Machine-learning estimates, not calculations

When I4/mmm NbGa3(101) on P63/mcm Nb5N6(10-12) is calculated with ML-r2SCAN+rVV10, the work of separation is 2.7 J/m².
When tetragonal InGaP₂(100) [zincblende (110)] deposited on orthorhombic Sb₂Se₃(101) is calculated with ML-r2SCAN+rVV10, the work of separation is 0.66 J/m².